These notes report only estimates from a machine-learned model of what the named methods would give, not calculations or measurements. Some random noise has been added.

Checked the ML-predicted DFT (r2SCAN) segregation energy (minimum dopant energy over interface sites minus its energy within the semiconductor) for As on a host lattice site at the buried interface of Al₀.₆Hf₀.₄O₁.₇-covered SiGe(001) (remark: an idealized interface; a learned potential made the glass) and got -0.8 eV.
As for B substituting for Ge at the buried interface of LaSi-covered Ge(001) (remark: an idealized interface), the interfacial segregation energy with ML-predicted DFT (r2SCAN) comes out at -0.2 eV.
Estimated bulk-to-interface transfer energy (dopant energy at the best interface site minus that in the semiconductor) for the Cu_i defect at the junction of Lu₅Si₃ and Si(001) (remark: an idealized interface) (ML-predicted DFT (r2SCAN)): -1.6 eV.
Result for the F interstitial at the Ir₂Si/Si(110) interface (remark: an idealized interface), ML-predicted DFT (r2SCAN) level, best-site segregation energy: -0.7 eV.
System: the Ta interstitial at an interface site in the Os/Si(001) stack (remark: an idealized interface); functional: ML-predicted DFT (r2SCAN); energy of segregation (dopant at the optimal interface site minus dopant in the semiconductor): about -2.7 eV.
The short answer is that the ML-predicted DFT (r2SCAN) interfacial segregation energy for one W atom in an interstitial position at the plane of contact between SrGe and Si(110) (remark: an idealized interface) is -1.7 eV.
